ML estimates for real and hypothetical materials (not calculations).

| compound | space group | system | theory | remark | ionization potential [eV] |
|---|---|---|---|---|---|
| Rb2Zn3SiP4 | Ibam | (001) surface | ML-r²SCAN | - | 1.5 |
| Ca6Sn2NCl | Fm-3m, no. 225 | (111) facet | ML-r²SCAN+rVV10 | - | 3.3 |
| SrAsO2Cl | Cmcm | (130) surface | ML-r²SCAN+rVV10 | - | 5.5 |
| CsBi(SeO4)2 | R-3, no. 148 | (01-12) facet | ML-r²SCAN+rVV10 | - | 7.4 |
| NaMg2IO6 | Pnnm, no. 58 | (111) facet | ML-r²SCAN | - | 5.9 |
| La4CuAl3O12 | Im-3m, no. 229 | (211) facet | ML-r²SCAN | - | 6.0 |
| K2Mg3Te4 | C222 | (010) surface | ML-r²SCAN+rVV10 | - | 3.8 |
| NaSmO2 | C2/c, no. 15 | (31-1) facet | ML-r²SCAN | 4f levels left out | 4.4 |
| potassium yttrium pentafluoride (K2YF5) | Cm, no. 8 | (11-2) facet | ML-r²SCAN | - | 7.6 |
| AgAu3Sc4O8 | P6_3/mmc, no. 194 | (10-10) facet | ML-r²SCAN | - | 5.2 |
| Mg6PtS8 | Cmcm, no. 63 | (120) facet | ML-r²SCAN | - | 5.5 |
| Cs3Rb3Zn2O5 | P4/n, no. 85 | (101) facet | ML-r²SCAN | - | 2.1 |